These calculated values have been blurred a little, so none is exact

| Compound | Space group | Case | Theory | Binding energy (positive if they attract) (In_Hf(-1) + Cu_i(+3) → In_Hf–Cu_i(+2)) [eV] |
|---|---|---|---|---|
| monoclinic HfO2 | P21/c | indium replacing a hafnium atom next to an extra, interstitial copper atom | approximate HSE06 | 1.63 |